# A fitted model's guesses for possibly hypothetical materials

ML-DFT-r2SCAN run on solid solution of oxygen in nickel at a temperature of 800 K finished: free energy of solute segregation to grain boundaries = -1.28 eV
ML-r²SCAN+rVV10 with HSE06 band edges run on PtTe/ML GaSe (remark: this method failed a lab check) finished: electron Schottky barrier = 1.36 eV
ML-BEEF-vdW, on RPBE's structures run on (120) IrSbTe₄ surface [P2₁/m] finished: BEEF-vdW-computed energy of adsorption for CO = -0.98 eV
ML-HSE06, on the structure from r²SCAN+U run on FeP₂O₆ [C2/m] finished: HSE06 electronic dielectric constant = 2.71
ML-r²SCAN+rVV10 run on CaPSe₃ bilayer (remark: this method failed a lab check) finished: work of separation = 0.215 J/m2
ML-DFT-r2SCAN run on RuZnNi₄ [I4/mcm] finished: heat of formation = 0.02 eV/atom
ML-r²SCAN+rVV10 run on (112̄2) La₅Sn₃S surface [P6₃/mcm] finished: electron work function = 3.11 eV
ML-DFT-r2SCAN run on Cd₃Fe/a-Al₂O₃ interface (remark: a learned potential made the glass; this method failed a lab check) finished: WF_eff = 3.87 eV
ML-r²SCAN+rVV10 run on a-Ge₀.₇₂Ti₀.₁₉Si₀.₀₉O₂ (remark: a learned potential made the glass) finished: E = 48.4 GPa
ML-r²SCAN+rVV10 run on Ba3SnAs4 [Pnma] finished: conduction-band effective mass = 0.79 m0
ML-DFT-r2SCAN run on Sc2TaMnFe [P4mm] finished: plasma frequency = 3.03 eV
ML-DFT-PBEsol run on (123) Sb₃Zn surface [P1] finished: electron work function = 4.57 eV
ML-r²SCAN+U run on Li₄MnGeO₆ [C2] finished: shear modulus = 87 GPa
ML-r²SCAN with HSE06's shift run on amorphous B18As55Te27 (remark: a learned potential made the glass; this method failed a lab check) finished: estimated Tauc gap = 0.86 eV
ML-DFT-r2SCAN run on (111) VPdSb₄ surface [P2/m] finished: electron work function = 4.50 eV
ML-r²SCAN with hybrid band edges run on amorphous Nb0.8Ca0.2O1.6N0.4 on 4H-SiC (remark: a learned potential made the glass; this method failed a lab check) finished: ΔEc (Nb₀.₈Ca₀.₂O₁.₆N₀.₄ minus 4H-SiC) = -0.65 eV
ML-r²SCAN+rVV10 run on RbKNaBP2 [C2/m] finished: hole effective mass mh* = 1.71 m0
ML-r²SCAN+rVV10 run on (130) Mg₅SeO₄ surface [I4̄] finished: surface energy γ = 1.28 J/m2
ML-DFT-r2SCAN run on (110) Cu₉Zn₂Ga surface [P4/mmm] finished: electron work function = 4.50 eV
ML-DFT-r2SCAN run on a-Al₀.₅₆Mg₀.₂Ta₀.₁₃Si₀.₁₁O₁.₅₈₅ (remark: a learned potential made the glass) finished: energy of formation = -3.04 eV/atom
ML-DFT-HSE06 run on Li2H17C20N3O9 [P3m1] finished: estimated E_gap = 3.03 eV
ML-r²SCAN+rVV10 run on NaScGeS₄ [C2/m], for T = 300 K finished: lattice thermal conductivity κl in the absence of isotopic disorder = 1.36 W m⁻¹ K⁻¹
ML-DFT-r2SCAN run on AuCrSe₂ [R3m] finished: conduction-band effective mass = 0.65 m0
ML-r²SCAN+D3 run on a-Al₀.₀₈Ge₀.₀₇As₀.₅₃S₀.₃₂ (remark: a learned potential made the glass) finished: energy of formation = -0.18 eV/atom